Neural-network predictions

| Formula | Functional | Remark | Result |
|---|---|---|---|
| interface of β-(InxGa1−x)2O3 (x = 0.25) with β-Al0.5In0.25Ga1.25O3 grown on β-Ga2O3(010) | an ML model of a dielectric-dependent hybrid+SOC | this method failed a lab check | band offset VBM(β-In0.5Ga1.5O3) − VBM(β-Al0.5In0.25Ga1.25O3) 0.0 eV |
| I-42d ZnGeP2(110) on Fd-3m ZnAl2O4(110) | ML-r2SCAN+rVV10 with HSE06 band edges | - | band offset VBM(ZnGeP2) − VBM(ZnAl2O4) 3.1 eV |